Machine-learning estimates, not calculations

rutile tin(IV) oxide (space group P4<sub>2</sub>/mnm), pair made of C on the O site and Na on the Sn site / estimated DFT-HSE06 (remark: shallow levels aren't counted) / (+3/+2) thermodynamic transition level above the valence band edge 1.81 eV
magnesium monoxide (MgO) (space group Fm-3m), pair made of B on the Mg site and C in an interstitial position / estimated DFT-HSE06 / pairing energy (B<sub>Mg</sub>[+1] + C<sub>i</sub>[+2] → (B<sub>Mg</sub>-C<sub>i</sub>)[+3], positive means attraction) 2.62 eV
α-Al2O3 (space group R-3c), Fe on Al's site next to Si on Al's site / ML-estimated DFT-HSE06 (remark: shallow levels aren't counted) / (−2/−3) thermodynamic transition level above the valence band edge 7.77 eV
β-trisilicon tetranitride, pair made of P on the Si site and Zn on the Si site / ML-predicted DFT-HSE06 (remark: shallow levels aren't counted) / (+1/0) thermodynamic transition level above the valence band edge 0.14 eV
wurtzite gallium mononitride (space group P6<sub>3</sub>mc), pair made of Mn on the Ga site and Te on the N site / ML-estimated DFT-HSE06 (remark: shallow levels aren't counted) / (+1/0) thermodynamic transition level below the conduction band edge 1.64 eV
monoclinic hafnium(IV) oxide (space group P2<sub>1</sub>/c), pair made of In on the Hf site and Na in an interstitial position / surrogate DFT-HSE06 / pairing energy (In<sub>Hf</sub>[−1] + Na<sub>i</sub>[+1] → (In<sub>Hf</sub>-Na<sub>i</sub>)[0], positive means attraction) 0.51 eV
wurtzite AlN (space group P63mc), Zn on Al's site next to interstitial Na / surrogate DFT-HSE06 / pairing energy (Zn<sub>Al</sub>[0] + Na<sub>i</sub>[+1] → (Zn<sub>Al</sub>-Na<sub>i</sub>)[+1], positive means attraction) 0.3 eV
diamond-cubic germanium (space group Fd-3m), pair made of a substitutional Bi atom and C in an interstitial position / surrogate DFT-HSE06 / pairing energy (Fermi energy at the valence band edge, positive means attraction) 0.19 eV
baddeleyite (zirconium(IV) oxide), pair made of Mg on the Zr site and Cr in an interstitial position / surrogate DFT-HSE06 / pairing energy (Mg<sub>Zr</sub>[−2] + Cr<sub>i</sub>[0] → (Mg<sub>Zr</sub>-Cr<sub>i</sub>)[−2], positive means attraction) 0.58 eV
sinoite (disilicon dinitride oxide), pair made of Mn on the Si site and antisite N on the O sublattice / surrogate DFT-HSE06 / pairing energy (Fermi energy at the valence band edge, positive means attraction) 0.51 eV
hexagonal boron nitride, pair made of La on the B site and Be in an interstitial position / ML-predicted DFT-HSE06 / pairing energy (neutral pair from neutral constituents, positive means attraction) 1.45 eV
indium gallium zinc oxide (InGaZnO<sub>4</sub>) (space group P2/m), pair made of Ca on the In site and Fe in an interstitial position, ordered arrangement of the alloy atoms / surrogate DFT-HSE06 (remark: shallow levels aren't counted) / (+1/0) thermodynamic transition level below the conduction band edge 0.85 eV